Estimates, from a fitted model

# ML-estimated low-frequency dielectric constant; ML-estimated bulk modulus [GPa]; ML-estimated Debye θ [K]; ML-estimated melting temperature [K]
MnSrS₃ 15.6 53 302 1293
YNdO₃ 21.9 149 445 2451
NbErSr₂O₆ 28.1 144 445 2673
Fe2NbO6Sc 21.3 163 492 1772
SiBiS 13.7 28.5 176 893
HNbCuO₄ 14.0 90 426 1237
Ba₂SmNbCe₀.₀₁₈O₆.₀₃V₀.₀₁ 45.7 140 394 2567
Bi0.1Nb1.9O5 (P2/m) 42.1 139 420 1705
La₁.₉₆Y₀.₀₄O₃ 21.8 113 351 2367
ScH₃ 18.7 89 708 1218
Si3(HoS3)4 (I-43d) 11.7 59 296 1524
CsZnF3 (Pm-3m) 8.7 67 329 1045
Sb3Mn2Br13 10.4 13.8 129 529
Mg₀.₆₉Zn₀.₃₁O 12.4 158 730 2239
Sr₂Ge₂Ta₂ZnO₁₂ 20.0 107 388 1668
Sr₁.₉Eu₀.₁Si₅N₈ 11.0 157 662 2108